formula  symmetry  functional  remark  result
Sn2 Te5  C2/m  ML-HSE06  -  estimated band gap 0.31 eV
In1 Li1 Mg1 O3  Imm2  ML-r2SCAN  -  effective mass (holes) 1.71 m₀
AlGaSb2(110) contacted by ZrAg  -  ML-r2SCAN  -  specific interface energy γ_i -0.16 J/m2
Cu3 O6 Pt1  R3  ML-r2SCAN  without LO-TO splitting  highest-frequency Γ mode without LO–TO splitting 602 cm-1
Cu1 Sc3 Se2  P63/mmc  ML-r2SCAN  -  ρ(300 K) 76 μΩ-cm
junction between InAlN (6.25% In) and InGaN (18.75% In), coherently strained to (0001)-oriented ZnO  -  ML-HSE06 + SOC  this method failed a lab check  conduction-band edge of In0.1875Ga0.8125N above that of In0.0625Al0.9375N -1.44 eV
(100)-oriented Al2 O7 Si2 surface  C2/m  ML-r2SCAN  -  ionization potential 8.31 eV
Bi5 Nb3 O16  P2  ML-HSE06  -  E_f -1.82 eV atom⁻¹